According to ML-r2SCAN, monoclinic LuPu$_{2}$F$_{8}$ (C2/m) has a modulus of elasticity in shear of 40 GPa.
At the ML-r2SCAN with HSE06 band edges level, Ta$_{3}$Sb deposited on F-terminated diamond(110) (remark: this method failed a lab check) shows an n-type Schottky barrier of 0.8 eV.
According to ML-BEEF-vdW, on RPBE's structures, the (311) surface plane of cubic MnFePtGa (F$\bar{4}$3m) has a BEEF-vdW chlorine adsorption energy E$_{ads}$ of -1.5 eV.
At the ML-HSE06 level, rhombohedral CeY$_{3}$Te$_{4}$H$_{4}$ (R32) shows an estimated band gap of 2.1 eV.